One useful number: the thallium copper silver sulfide TlCu3.5Ag0.5S3 has an ML-estimated Debye temperature of 200 K.